Surrogate-model predictions

{"compound": "Ru2B3(10-12)/tetragonal YSi2(001) stack", "method": "surrogate r2SCAN+rVV10", "work of separation (WoS) [J m-2]": 3.81}